{"compound": "CsNiV3O9", "space_group": "P-6c2", "method": "ML-DFT-r2SCAN", "electron band mass [mₑ]": 7.8}
{"compound": "GdLuBe2Al2S4O4", "space_group": "P-1", "method": "ML-DFT-r2SCAN", "electron band mass [mₑ]": 5.1}